Surrogate-model predictions

P63/mmc Tb(0001) on Fd-3m LaRu2(111); ML-predicted r2SCAN+rVV10; work of separation W_sep: 3 J m-2
hexagonal Be(0001) on cubic KZnF₃(110); ML-predicted r2SCAN+rVV10 (remark: this method failed a lab check: work of separation); work of separation W_sep: 0.7 J m-2
fcc Cu(110) on cubic RbF(100); ML-predicted r2SCAN+rVV10 (remark: this method failed a lab check: work of separation); work of separation W_sep: 0.4 J m-2
hexagonal Ru(0001) on hexagonal Mg(10-11); ML-predicted r2SCAN+rVV10; work of separation W_sep: 3.1 J m-2
cubic ScAs(100) on orthorhombic Bi₂TeO₅(100); ML-predicted r2SCAN+rVV10 (remark: this method failed a lab check: work of separation); work of separation W_sep: 0.9 J m-2
cubic RuAl(100) on hexagonal Pd₂Ge(10-10); ML-predicted r2SCAN+rVV10; work of separation W_sep: 4.3 J m-2
Pm-3m NdHg(110) on P63/mmc Mg(0001); ML-predicted r2SCAN+rVV10; work of separation W_sep: 1.5 J m-2
tetragonal Ba₃TiS₅(001) on cubic CoAl₂O₄(110); ML-predicted r2SCAN+rVV10; work of separation W_sep: 1.4 J m-2
tetragonal FePt(001) on tetragonal ZnSiAs₂(100); ML-predicted r2SCAN+rVV10 (remark: this method failed a lab check: work of separation); work of separation W_sep: 2.7 J m-2
cubic Mo₃Si(100) on orthorhombic Ca₂SiO₄(100); ML-predicted r2SCAN+rVV10 (remark: this method failed a lab check: work of separation); work of separation W_sep: 1.5 J m-2
bcc Ta(110) on monoclinic Nb₂Se(001); ML-predicted r2SCAN+rVV10; work of separation W_sep: 3 J m-2
TiSi2-type RuAl₂(101) on rhombohedral CaCO₃(10-14); ML-predicted r2SCAN+rVV10; work of separation W_sep: 0.8 J m-2
ZrSi2-type HfGe₂(010) on trigonal CaO₂H₂(0001); ML-predicted r2SCAN+rVV10 (remark: this method failed a lab check: work of separation); work of separation W_sep: 0.4 J m-2
tetragonal MoO₂(100) on tetragonal Ta₂Se(001); ML-predicted r2SCAN+rVV10; work of separation W_sep: 0.5 J m-2
Td-TaIrTe₄(001) on orthorhombic YSi(010); ML-predicted r2SCAN+rVV10; work of separation W_sep: 1.2 J m-2
tetragonal WSi₂(001) on cubic PtP₂(100); ML-predicted r2SCAN+rVV10 (remark: this method failed a lab check: work of separation); work of separation W_sep: 2.4 J m-2
C15 ScNi₂(100) on cubic Nb₃Pt(100); ML-predicted r2SCAN+rVV10; work of separation W_sep: 4.2 J m-2
Fm-3m TiN(100) on Ibam SiSe2(010); ML-predicted r2SCAN+rVV10 (remark: this method failed a lab check: work of separation); work of separation W_sep: 0.5 J m-2
trigonal TiTe₂(0001) on trigonal MgBe₂N₂(10-11); ML-predicted r2SCAN+rVV10 (remark: this method failed a lab check: work of separation); work of separation W_sep: 0.4 J m-2
I-4 Ni3P(100) on I4/mcm Ir3Si(110); ML-predicted r2SCAN+rVV10; work of separation W_sep: 4.1 J m-2
tetragonal Pd₄S(001) on cubic YZn(100); ML-predicted r2SCAN+rVV10; work of separation W_sep: 4.9 J m-2
rhombohedral Y₂C(0001) on orthorhombic KO(110); ML-predicted r2SCAN+rVV10 (remark: this method failed a lab check: work of separation); work of separation W_sep: 2.3 J m-2
fcc Al(100) on orthorhombic Pb₂OClF(010); ML-predicted r2SCAN+rVV10 (remark: this method failed a lab check: work of separation); work of separation W_sep: 0.4 J m-2
Al(001) on LiTaO3(11−20) (lithium niobate structure); ML-predicted r2SCAN+rVV10 (remark: this method failed a lab check: a work of adhesion's change between two substrates); work of separation W_sep: 1.2 J m-2
tetragonal CuAu(001) on tetragonal TiAlN₂(110) [rock salt (100)]; ML-predicted r2SCAN+rVV10; work of separation W_sep: 2.6 J m-2
fcc Pt(100) on hexagonal Ti₂GaC(0001); ML-predicted r2SCAN+rVV10; work of separation W_sep: 6.9 J m-2
cubic InP(110) on tetragonal BaTiO₃(110); ML-predicted r2SCAN+rVV10; work of separation W_sep: 1.2 J m-2
cubic PbSe(111) on hexagonal SrCuAs(0001); ML-predicted r2SCAN+rVV10; work of separation W_sep: 1.9 J m-2
rhombohedral LiPb(11-20) on tetragonal MoO₂(101); ML-predicted r2SCAN+rVV10; work of separation W_sep: 1.9 J m-2
anti-ThCr2Si2-type La₂BiO₂(103) on tetragonal Pt₃Ge(211); ML-predicted r2SCAN+rVV10; work of separation W_sep: 1.8 J m-2
rhombohedral NiS(11-20) on rhombohedral Bi(0001); ML-predicted r2SCAN+rVV10; work of separation W_sep: 0.5 J m-2
tetragonal BaO₂(001) on orthorhombic CaTiO₃(010); ML-predicted r2SCAN+rVV10; work of separation W_sep: 1.5 J m-2